A fitted model's guesses for materials that may not exist (not simulated directly).

| compound | symmetry | functional | static dielectric constant κ |
|---|---|---|---|
| LiZnAs | P4/nmm | ML-r²SCAN | 19.8 |
| Ba3PN | Imma | ML-r²SCAN and r²SCAN+rVV10 | 52.4 |
| Mg5MnSe6 | C2/m | ML-r²SCAN and HSE06 | 17.5 |
| Al2GeSe5S | I-4m2 | ML-r²SCAN and r²SCAN+rVV10 | 9.3 |
| LiSbS2 | C2/m | ML-r²SCAN | 100 |
| LiCrHfO4 | Cm | ML-r²SCAN and PBEsol+U | 14.4 |
| Ca2SnS4 | Cmmm | ML-r²SCAN and r²SCAN+rVV10 | 10.9 |
| CdGaAlSiAs4 | P-421m | ML-r²SCANh | 12.0 |
| BeCd3S4 | Pmn21 | ML-r²SCAN and r²SCAN+rVV10 | 8.9 |
| BGaO3 | R3c | ML-r²SCAN | 10.5 |
| ScGa2AlO6 | P21/m | ML-r²SCAN | 12.6 |
| TlBiS2 | P63/mmc | ML-r²SCAN | 82 |
| ZnCr4O10 | Amm2 | ML-r²SCAN+U, with HSE06's ε∞ | 9.0 |
| Mg14ZrCu2Pd7O31 | Pnma | ML-r²SCAN | 13.3 |
| Fe(SO3)F | P21/c | ML-r²SCAN+U and HSE06 | 7.3 |
| RbPrSe4 | C2 | ML-r²SCAN and r²SCAN+rVV10 | 10.1 |
| CsYSe2 | R-3m | ML-r²SCAN | 11.8 |
| Ag2Sc2NpS6 | C2/m | ML-r²SCAN and r²SCAN+rVV10 | 15.6 |
| CaB2C2 | I4/mcm | ML-r²SCAN | 18.8 |
| CaNb4Sn2WO15 | P6322 | ML-r²SCANh | 38.2 |
| SrTiSeO6 | P312 | ML-r²SCAN | 14.2 |
| GaSe2 | P1 | ML-r²SCAN and r²SCAN+rVV10 | 11.6 |
| Sr5P3F | I4/mcm | ML-r²SCAN and r²SCAN+rVV10 | 25.5 |
| CsRb2Y(PO4)2 | P-3m1 | ML-r²SCAN | 9.0 |
| orthorhombic Cu8SiS6 | - | ML-r²SCAN and r²SCAN+rVV10 | 13.4 |
| La3MnInS7 | P63 | ML-r²SCAN and HSE06 | 18.1 |
| ZrSnSeS3 | Pmn21 | ML-r²SCAN | 26.6 |
| BeZnSi2P4 | I-4 | ML-r²SCANh | 10.1 |
| Na3AsS3 | P213 | ML-r²SCAN | 9.6 |
| Ag3PO4 | P-3m1 | ML-r²SCAN+U and HSE06 | 10.4 |
| ordered Ga0.875In0.125Sb | F-43m | ML-r²SCAN and r²SCAN+rVV10 | 16.7 |
| Ba4BiFeO8 | Cmmm | ML-r²SCAN | 22.7 |